Calculated results with some random noise added

## rhombohedral AlLaO3 [R-3c, rhombohedral], nearest-neighbor Si_Al–Mg_Al pair
approximate DFT-HSE06 results
pairing energy (neutral pair from neutral constituents, energy cost of separating the pair): 5.38 eV

## cubic GaAs, nearest-neighbor Ga_As–Ga_As pair
approximate DFT-HSE06 results
pairing energy (Fermi energy at the valence band edge, energy cost of separating the pair): 0.65 eV

## α-quartz SiO2 [P3221], C on O's site next to Sn on Si's site
approximate DFT-HSE06 results
remark: C_O–Sn_Si(+3) may not be converged
pairing energy (C_O²⁺ + Sn_Si⁰ + h⁺ → (C_O–Sn_Si)³⁺, energy cost of separating the pair): 2.53 eV

## polar orthorhombic HfO2 [Pca2_1, orthorhombic], nearest-neighbor H_i–N_O pair
approximate DFT-HSE06 results
pairing energy (Fermi energy at the conduction band edge, energy cost of separating the pair): 0.02 eV

## monoclinic Ga2O3, nearest-neighbor Si_Ga–Fe_Ga pair
approximate DFT-HSE06 results
pairing energy (Fe_Ga⁰ + Si_Ga⁺ → (Fe_Ga–Si_Ga)⁺, energy cost of separating the pair): 0.36 eV

## rutile (TiO2), nearest-neighbor F_O–F_O pair
approximate DFT-HSE06 results
remark: sensitive to the host's soft mode
pairing energy (F_O⁺ + F_O⁺ → (F_O–F_O)²⁺, energy cost of separating the pair): -0.32 eV

## ordered Hf0.5Zr0.5O2 [Pc, monoclinic], nearest-neighbor Sr_Hf–Si_Hf pair, compositionally ordered alloy
approximate DFT-HSE06 results
remark: the host may rearrange around Si_Hf–Sr_Hf(0)
pairing energy (neutral pair from neutral constituents, energy cost of separating the pair): 1.67 eV

## ZnGaInO4 [P2/m, monoclinic], nearest-neighbor Sn_Ga–Li_Zn pair, compositionally ordered alloy
approximate DFT-HSE06 results
pairing energy (Li_Zn⁰ + Sn_Ga⁺ → (Li_Zn–Sn_Ga)⁺, energy cost of separating the pair): -0.17 eV

## hafnon (HfSiO4), nearest-neighbor Va_O–La_Hf pair
approximate DFT-HSE06 results
pairing energy (La_Hf⁻ + Va_O⁰ → (La_Hf–Va_O)⁻, energy cost of separating the pair): 0.51 eV

## sphalerite-type CdTe, nearest-neighbor Va_Cd–Br_Te pair
approximate DFT-HSE06 results
pairing energy (Fermi energy at the valence band edge, energy cost of separating the pair): 0.69 eV

## zinc-blende SiGe [F-43m], P on Si's site next to a vacancy of Si, an ordered alloy
approximate DFT-HSE06 results
remark: P_Si–v_Si(+1) can rearrange into a lower defect; P_Si–v_Si can rearrange into a lower defect; P_Si(+1) can rearrange into a lower defect
pairing energy (Fermi energy at the valence band edge, energy cost of separating the pair): 0.29 eV

## wurtzite GaN [P63mc], Al on Ga's site next to In on Ga's site
approximate DFT-HSE06 results
pairing energy (neutral pair from neutral constituents, energy cost of separating the pair): -0.04 eV